At the ML-r2SCAN with HSE06 band edges level, MgIr2 on ZnO(000-1) (remark: this method failed a lab check) shows a Schottky barrier Φn of 0.1 eV.
According to ML-r2SCAN+rVV10, RbBiF4 (rubidium bismuth fluoride) in I41/amd, no. 141 has a formation energy from the elements of -2.8 eV/atom.
At the ML-r2SCAN and r2SCAN+rVV10 level, Li5Al3In2Te10 (lithium aluminum indium telluride) in P4/nmm, no. 129 shows a high-frequency relative permittivity of 6.4.
At the ML-r2SCAN+rVV10 level, Li4Ag2Bi2Sb4Se9 in P-1 shows an estimated band gap of 0.6 eV.
According to ML-r2SCAN meta-GGA, amorphous Co44Si36Mg20 oxide (remark: a learned potential made the glass) has an ε(0) of 8.
According to ML-r2SCAN meta-GGA, the CN3Ta2 (210) surface in Pmma, no. 51 has a surface energy σ of 1.1 J/m^2.
At the ML-r2SCAN with HSE06 band edges level, a substitutional Si impurity at the Al site (Si_{Al}) in BiAlO3 (bismuth aluminum oxide) in R3c, no. 161 (remark: further charges may be stable) shows a transition level ε(+1/0) measured from the VBM of 4.0 eV.
At the ML-r2SCAN with HSE06's shift level, non-crystalline Li0.55Y0.45O0.95 (remark: a learned potential made the glass; this method failed a lab check) shows an estimated Eg (Tauc) of 5.1 eV.
At the ML-r2SCAN+rVV10 with HSE06 band edges level, Fm-3m RbBr(100) on P2/c ZnMoO4(010) shows a valence-band offset (film minus the substrate) of 0.5 eV.
According to ML-r2SCAN meta-GGA, Cr3Ga on ZnO(000-1) has an interfacial energy of 1.2 J/m^2.
According to ML-r2SCAN meta-GGA, the B–Ho antisite pair in HoB12 (holmium boride) in Fm-3m, no. 225 (charge: 0) has a site-exchange energy for two neighboring atoms of 10.0 eV.
At the ML-r2SCAN+rVV10 level, non-crystalline Ge0.85Sc0.08In0.07O1.93 (remark: a learned potential made the glass) shows a formation energy per atom (E_form) of -1.8 eV/atom.